Estimated by a model fitted to DFT

At the ML-predicted r2SCAN+rVV10 level, a BaMoO<sub>4</sub>(001)/ZnAl<sub>2</sub>O<sub>4</sub>(100) stack shows an ideal work of separation of 1.95 J m⁻². At the ML-predicted r2SCAN+rVV10 level, Pnma PtGe(001) on R-3m Sr2NI(11-20) (remark: this method failed a lab check: work of separation) shows an ideal work of separation of 1.38 J m⁻².